Surrogate-model predictions

crystal & theory & remark & work of separation [J/m²] \\
\hline
P42/mnm GeO2(110) on Fmmm Rb2P3(111) & estimated r2SCAN+rVV10 & - & 0.9 \\
Cu₃Au(111) bonded to Ti-terminated Ti₅Si₃(101̄1) (Mn5Si3 structure) & estimated r2SCAN+rVV10 & this method has passed no lab check, and failed one on pairs that react & 3.3 \\
RbO(011) (Immm)/KBr(100) (Fm3̄m) junction & estimated r2SCAN+rVV10 & - & 0.2 \\
WC(101̄0) (P6̄m2)/Fe₃Al(100) (Fm3̄m) junction & estimated r2SCAN+rVV10 & - & 6.1 \\
Na(110) bonded to NaCl(001) (rock salt structure) & estimated r2SCAN+rVV10 & this method failed a lab check: a work of adhesion's change between two substrates & 0.2 \\
Pt(111) (Fm3̄m)/Sr₂Ru₃O₁₀(100) (C2/m) junction & estimated r2SCAN+rVV10 & - & 1.2 \\
ScRh₃(100) (Pm3̄m)/Na₂S(111) (Fm3̄m) junction & estimated r2SCAN+rVV10 & this method failed a lab check: work of separation & 0.8 \\
Zr₃Si(110) (P4₂/n)/Rh(110) (Fm3̄m) junction & estimated r2SCAN+rVV10 & - & 5.7 \\
RuB₂(100) (Pmmn)/TiAl₃(112) (I4/mmm) junction & estimated r2SCAN+rVV10 & - & 3.6 \\
Nb₄O₅(100) (P4₂/nmc)/YP(100) (Fm3̄m) junction & estimated r2SCAN+rVV10 & - & 2 \\
Ti₃Se₄(101̄0) (P6₃/m)/ZrRh₃(111) (Pm3̄m) junction & estimated r2SCAN+rVV10 & - & 2.4 \\
ZrPtGe(001) (Pnma)/V₃S(100) (I4̄2m) junction & estimated r2SCAN+rVV10 & - & 3.4 \\
Pd₂Ge(101̄0) (P6̄2m)/Ge₂ON₂(110) (Cmc2₁) junction & estimated r2SCAN+rVV10 & this method failed a lab check: work of separation & 1.8 \\
WSe₂(0001) (P6₃/mmc)/LaBO₃(011) (Pnma) junction & estimated r2SCAN+rVV10 & - & 0.4 \\
Pn-3m Ag2O(110) on Fm-3m Rb2PtCl6(110) & estimated r2SCAN+rVV10 & - & 0.6 \\
P21/c NdS2(100) on Pnnm FeP2(101) & estimated r2SCAN+rVV10 & - & 1.5 \\